Machine-learning estimates, not calculations

When interstitial As (As_i) diffusion in rhombohedral yttrium oxyfluoride (space group R-3m) (1- charge state) is calculated with ML-DFT (r2SCAN), the migration barrier is 1.65 eV.

When the Ni-P pair (Ni_Ga–P_O) in monoclinic gallium oxide is calculated with ML-predicted hybrid DFT (HSE06), the pair binding energy (energy cost of separating the pair) for Ni_Ga′ + P_O× → (Ni_Ga-P_O)′ is 0.52 eV.

We ran surrogate hybrid DFT (HSE06) on the Te-Zn pair (Te_O–Zn_Ge) in α-quartz germanium dioxide (space group P3121) and found that its pair binding energy (energy cost of separating the pair) for neutral pair from neutral constituents is 3.58 eV.

We ran ML-hybrid DFT (HSE06) on the Ge-S pair (Ge_In–S_P) in ZB indium phosphide and found that its pair binding energy (energy cost of separating the pair) for Ge_In• + S_P• + 2 e⁻ → (Ge_In-S_P)× is -0.26 eV.